Estimated by a model fitted to DFT

Calculations on Pd in place of one C atom beside Ga on the Si site in 4H-SiC with ML-HSE06 (remark: shallow levels aren't counted) yield a +1/0 level relative to the VBM of 1.07 eV. With surrogate HSE06, we obtain for Hf on Zn's site next to P on Zn's site in wurtzite ZnO (remark: shallow levels aren't counted) a transition level above valence band (+5/+3) of 1.03 eV. Calculations on the first-neighbour pair formed by an interstitial H atom and substitutional Ti on the Hf site in polar orthorhombic HfO2 with ML-predicted HSE06 yield a binding energy for E_F pinned at the conduction band's bottom of -0.02 eV. Calculations on one F atom in place of a host O atom and Sc substituting for Si side by side in quartz (SiO2) [P3221] with ML-predicted HSE06 (remark: shallow levels aren't counted) yield an energy of the +1/0 transition above the valence band top of 0.47 eV.